Estimates for ideal, clean interfaces

GdSb(100) [Fm-3m] on Ru(0001) [P63/mmc] by ML-estimated r²SCAN+rVV10 → work of separation 2.89 J/m²